ML-r2SCAN with HSE06's shift predicts that amorphous Si83B17 oxynitride with 10% N (remark: a learned potential made the glass; this method failed a lab check) has an estimated Tauc gap of 6.53 eV. ML-r2SCAN with HSE06's shift predicts that Si-La-Zr-O glass (cation ratio Si:La:Zr = 54:23:23) (remark: a learned potential made the glass; this method failed a lab check) has an estimated Tauc gap of 5.86 eV. ML-r2SCAN with HSE06's shift predicts that amorphous B65Pt20Zn15 oxide (remark: a learned potential made the glass; this method failed a lab check) has an estimated Tauc gap of 4.51 eV. ML-r2SCAN with HSE06's shift predicts that germanium-arsenic-tellurium-selenium glass (45 at.% Ge, 26 at.% As, 25 at.% Te and 4 at.% Se) (remark: a learned potential made the glass; this method failed a lab check) has an estimated Tauc gap of 0.41 eV. ML-r2SCAN with HSE06's shift gives Zn-Zr-Ge-O glass (cation ratio Zn:Zr:Ge = 65:27:8) (remark: a learned potential made the glass; this method failed a lab check) an estimated Tauc gap of 3.70 eV. ML-r2SCAN with HSE06's shift predicts that amorphous Ge27S45As28 (remark: a learned potential made the glass; this method failed a lab check) has an estimated Tauc gap of 1.54 eV. ML-r2SCAN with HSE06's shift predicts that arsenic-antimony-phosphorus-selenium glass (14 at.% As, 7 at.% Sb, 12 at.% P and 67 at.% Se) (remark: a learned potential made the glass; this method failed a lab check) has an estimated Tauc gap of 1.49 eV. ML-r2SCAN with HSE06's shift predicts that amorphous Si57Na37Ti6 oxide (remark: a learned potential made the glass; this method failed a lab check) has an estimated Tauc gap of 4.64 eV.